However they are worded, all statements below give machine-learned estimates of the named method's results, not calculations or measurements. Some random noise has been added.

The short answer is that the ML-r2SCAN+rVV10 relaxed film-substrate work of separation for the Pd(001)-on-Sr-ended SrSnO3(010) (orthorhombic perovskite structure) interface carrying 1.2e15 F atoms per square centimetre (remark: this method failed a lab check: a work of adhesion's change between two substrates) is 1.8 J/m2.
ML-r2SCAN predicts the work of separation after relaxation for a layer of W(110) on a substrate of rock salt-type TiN(110) with 5.9e14 C atoms per square centimetre sandwiched between them (remark: not checked against measurements) to be about 3.48 J/m2.
Result for a layer of Ag(001) on a substrate of W-ended tungsten carbide-type WC(0001) with 9.1 B atoms per square nanometre sandwiched between them (remark: this method has passed no lab check, and failed one on pairs that react), ML-r2SCAN+rVV10 level, work of separation: 2.4 J/m².
Based on ML-r2SCAN, the separation energy per unit area (after relaxation, impurity kept on the side that minimizes the energy) for an interface holding an amount of S equivalent to 3/4 ML between Cr(110) and Pb-ended PbTiO3(100) (tetragonal perovskite structure) (remark: not checked against measurements) is estimated at about 0.0 J/m².
ML-r2SCAN+rVV10 puts the relaxed film-substrate work of separation for Ga2O3(0001) (corundum structure) coated with Ni(111), with 6.2e14 H atoms per square centimetre at the boundary (remark: this method failed a lab check: a work of adhesion's change between two substrates) at 1.2 J/m².
The ML-r2SCAN prediction for the interfacial work of separation (both surfaces relaxed, impurity retained by the one that binds it more strongly) of FeB-type TiSi(001) coated with K(110), with an amount of S equivalent to 2.57 ML at the boundary (remark: not checked against measurements) is 1.51 J/m2.
ML-r2SCAN | an overlayer of Sb(0001) on β-gallia-type Al2O3(100) with Si impurities at 1.0e15 cm⁻² at the buried interface (remark: not checked against measurements) | work of separation after relaxation | about 0.11 J/m²
ML-r2SCAN+rVV10 predicts the relaxed separation energy per unit area for Ta-ended Ta2N(0001) (ε-Fe2N structure) coated with Au(111), with H at 4.1 atoms per nm² at the boundary (remark: this method has passed no lab check, and failed one on pairs that react) to be about 3.2 J/m².
We report the ML-r2SCAN+rVV10 relaxed separation energy per unit area for Tl(0001)/B-ended aluminium diboride-type TaB2(0001) with 10.8 atoms of H per square nanometre between film and substrate (remark: this method has passed no lab check, and failed one on pairs that react) as about 0.8 J/m2.
Checked the ML-r2SCAN relaxed separation work for the Re(0001)/Pb-ended PbTiO3(100) (tetragonal perovskite structure) junction incorporating F at 0.15 monolayer coverage (remark: not checked against measurements) and got about 0.51 J/m2.
For Fe(110) on NiGe(210) (MnP structure) with an amount of N equivalent to 1/4 ML trapped beneath the film (remark: not checked against measurements), the separation energy per unit area (after relaxation, impurity kept on the side that minimizes the energy) expected from ML-r2SCAN is 2.9 J/m².
This section concerns Pt(001) in contact with C54-type TiSi2(001) across an interface containing a sheet density of 7.7e14 P atoms per cm² (remark: not checked against measurements), whose relaxed separation work (lower of the values for leaving the impurity on the film or on the substrate) in ML-r2SCAN is 2.1 J/m².
Within ML-r2SCAN+rVV10, the work of separation (relaxed, with the impurity staying on whichever surface gives the lower energy) for Au(111) on X2 oxyorthosilicate-type Y2SiO5(-111) with N impurities at 4.0e14 cm⁻² between them (remark: this method failed a lab check: a work of adhesion's change between two substrates) comes to about 0.5 J/m2.
The separation energy per unit area (after relaxation, impurity kept on the side that minimizes the energy) obtained with ML-r2SCAN+rVV10 for Nb(110) deposited over S at a dose of 1.1e15 cm^-2 on corundum-type Al2O3(11-20) (remark: this method failed a lab check: a work of adhesion's change between two substrates) is 0.29 J/m2.
